Machine-learning estimates, not calculations

CoAl(110)/TiAl-terminated antiperovskite-type Ti₃AlC(001) interface by ML-estimated r2SCAN+rVV10 (remark: this method has passed no lab check, and failed one on pairs that react) → reversible work per unit area to separate the interface into two free surfaces 3.46 J/m²
Pna21 CdP2(010) on P42/nmc HfO2(001) by ML-estimated r2SCAN+rVV10 → work per unit area to separate the interface into two free surfaces 0.59 J/m²
CoAl(110) with a Ni₃N(11-21) overlayer by ML-estimated r2SCAN+rVV10 → work per unit area to separate the interface into two free surfaces 3.84 J/m²
P63/mmc AlTi4N3(0001) on Fm-3m Ag(110) by ML-estimated r2SCAN+rVV10 → work per unit area to separate the interface into two free surfaces 3.03 J/m²
Bi₂Se₃(0001) with a Cu(111) overlayer by ML-estimated r2SCAN+rVV10 (remark: this method failed a lab check: work of separation) → work per unit area to separate the interface into two free surfaces 0.96 J/m²
Ca₄Bi₂O(001) with a TmAu(100) overlayer by ML-estimated r2SCAN+rVV10 (remark: this method failed a lab check: work of separation) → work per unit area to separate the interface into two free surfaces 1.26 J/m²
I4/mcm Nb5Si3(101) on Pm-3m LiTl(111) by ML-estimated r2SCAN+rVV10 → work per unit area to separate the interface into two free surfaces 1.97 J/m²
Ni(001)/B-type pentoxide-type Ta₂O₅(100) interface by ML-estimated r2SCAN+rVV10 (remark: this method failed a lab check: a work of adhesion's change between two substrates) → reversible work per unit area to separate the interface into two free surfaces 1.44 J/m²
WC(11-20) with a Ti₆O(0001) overlayer by ML-estimated r2SCAN+rVV10 → work per unit area to separate the interface into two free surfaces 6.38 J/m²
K₂PtCl₄(001) with an AlB₂(0001) overlayer by ML-estimated r2SCAN+rVV10 (remark: this method failed a lab check: work of separation) → work per unit area to separate the interface into two free surfaces 0.22 J/m²
TaTe₄(100) with a ZrRu(110) overlayer by ML-estimated r2SCAN+rVV10 → work per unit area to separate the interface into two free surfaces 1.74 J/m²
Re(0001)/X2 oxyorthosilicate-type Y₂SiO₅(001) interface by ML-estimated r2SCAN+rVV10 (remark: this method failed a lab check: a work of adhesion's change between two substrates) → reversible work per unit area to separate the interface into two free surfaces 1.06 J/m²
CuPN₂(100) with an YCo₅(0001) overlayer by ML-estimated r2SCAN+rVV10 (remark: this method failed a lab check: work of separation) → work per unit area to separate the interface into two free surfaces 3.41 J/m²
TaO₂(110) with a TmAu(100) overlayer by ML-estimated r2SCAN+rVV10 → work per unit area to separate the interface into two free surfaces 2.78 J/m²
Zr₅Ge₃(10-10) with a ZrGe(001) overlayer by ML-estimated r2SCAN+rVV10 → work per unit area to separate the interface into two free surfaces 3.04 J/m²
Cs(110) with an YB₁₂(110) overlayer by ML-estimated r2SCAN+rVV10 → work per unit area to separate the interface into two free surfaces 1.15 J/m²
I-42m V3S(110) on R-3m KLaTe2(10-14) by ML-estimated r2SCAN+rVV10 (remark: this method failed a lab check: work of separation) → work per unit area to separate the interface into two free surfaces 0.92 J/m²
AgScO₂(01-12) with a Ca₄As₂O(001) overlayer by ML-estimated r2SCAN+rVV10 → work per unit area to separate the interface into two free surfaces 1.07 J/m²
NbO(110) with an AuSn(10-11) overlayer by ML-estimated r2SCAN+rVV10 → work per unit area to separate the interface into two free surfaces 1.96 J/m²
R-3 La4Ti3O12(0001) on Pn-3m SiC2N4(111) by ML-estimated r2SCAN+rVV10 → work per unit area to separate the interface into two free surfaces 1.49 J/m²
CaHBr(001) with a hexagonal NbN(10-10) overlayer by ML-estimated r2SCAN+rVV10 (remark: this method failed a lab check: work of separation) → work per unit area to separate the interface into two free surfaces 0.24 J/m²
TlBiS₂(0001) with a 1T'-MoTe₂(001) overlayer by ML-estimated r2SCAN+rVV10 (remark: this method failed a lab check: work of separation) → work per unit area to separate the interface into two free surfaces 0.25 J/m²
I4/mcm Ta5Si3(110) on P63/mmc TaS2(0001) by ML-estimated r2SCAN+rVV10 → work per unit area to separate the interface into two free surfaces 2.4 J/m²
Ni₃Se₂(10-11) with a Ti₃InN(100) overlayer by ML-estimated r2SCAN+rVV10 → work per unit area to separate the interface into two free surfaces 2.96 J/m²
Pm-3m PrHg(110) on I4/mcm Co2B(101) by ML-estimated r2SCAN+rVV10 → work per unit area to separate the interface into two free surfaces 3 J/m²
Li₃Sb(111) with a NdCd(111) overlayer by ML-estimated r2SCAN+rVV10 (remark: this method failed a lab check: work of separation) → work per unit area to separate the interface into two free surfaces 1.2 J/m²
CaSc₂O₄(001) with a BaPd(010) overlayer by ML-estimated r2SCAN+rVV10 (remark: this method failed a lab check: work of separation) → work per unit area to separate the interface into two free surfaces 0.95 J/m²
K₃OI(100) with a RbLaO₂(10-14) overlayer by ML-estimated r2SCAN+rVV10 → work per unit area to separate the interface into two free surfaces 0.83 J/m²
Pm-3m TmAu(110) on Pm-3m YZn(111) by ML-estimated r2SCAN+rVV10 → work per unit area to separate the interface into two free surfaces 2.22 J/m²
fcc Co(100) with a CoB(210) overlayer by ML-estimated r2SCAN+rVV10 → work per unit area to separate the interface into two free surfaces 4.18 J/m²
CrO₂(110) with a Cr₃C₂(101) overlayer by ML-estimated r2SCAN+rVV10 → work per unit area to separate the interface into two free surfaces 3.36 J/m²
Sr₂Si(001) with a Ni₃Sn₄(100) overlayer by ML-estimated r2SCAN+rVV10 (remark: this method failed a lab check: work of separation) → work per unit area to separate the interface into two free surfaces 1.93 J/m²